Estimated by a model fitted to DFT

Compound & Space group & System & Functional & Result \\
\hline
zinc-blende GaP & - & Y on Ga's site next to a vacancy of P & ML-HSE06 & fixed-charge binding energy (q = +1) 0.84 eV \\
wurtzite AlN & P63mc & P_Al-Sn_Al complex & surrogate HSE06 & binding energy (positive if they attract) (Fermi level at mid-gap) -1.01 eV \\
zinc-blende SiGe & F-43m & complex of substitutional C on the Si site and the Pd-on-Ge substitution at nearest-neighbour separation, an ordered alloy & surrogate HSE06 & association energy for C_Si(0) + Pd_Ge(+1) → C_Si–Pd_Ge(+1) 0.37 eV \\
hexagonal La2O3 & - & Fe interstitial with substitutional Si on the La site as its nearest neighbour & surrogate HSE06 & binding energy of the neutral pair 0.9 eV \\
alpha-quartz GeO2 & P3121 & single N interstitial immediately neighbouring the S_O substitutional defect & ML-HSE06 & binding energy (positive if they attract) (S_O(0) + N_i(-1) → S_O–N_i(-1)) 0.8 eV \\
monoclinic ZrO2 & P21/c & nearest-neighbor pair of a Co atom at an interstitial site and a Sn_Zr substitution & surrogate HSE06 & defect-pair binding energy for Sn_Zr(-1) + Co_i(0) → Sn_Zr–Co_i(-1) 0.74 eV \\
bulk 2H-MoS2 & - & O on the S site beside Al substituting for Mo & ML-HSE06 & binding energy associated with Al_Mo(-1) + O_S(0) → Al_Mo–O_S(-1) 0.41 eV \\
zinc-blende GaAs & - & 1NN complex of Ge on the Ga sublattice with one Li atom in an interstitial position & estimated HSE06 & defect-pair binding energy for Ge_Ga(+1) + Li_i(+1) → Ge_Ga–Li_i(+2) -0.36 eV \\
monoclinic HfO2 & - & Lu at a Hf site next to N substituting for O & ML-estimated HSE06 & energy gain upon Lu_Hf(-1) + N_O(+2) → Lu_Hf–N_O(+1) 0.68 eV \\
α-quartz SiO2 & - & B_Si substitution paired with a Be atom occupying a Si site & ML-predicted HSE06 & binding energy (positive if they attract) (B_Si(-1) + Be_Si(0) → B_Si–Be_Si(-1)) 1.43 eV \\
HfSiO4 & I41/amd & In substituting for Hf and Mg occupying one Si site on neighbouring sites & ML-HSE06 & binding energy of the neutral pair 1.07 eV \\
wurtzite GaN & P63mc & nearest-neighbor pair of a K_Ga substitution and Be replacing a Ga atom & ML-predicted HSE06 & binding energy in the neutral charge state 1.58 eV \\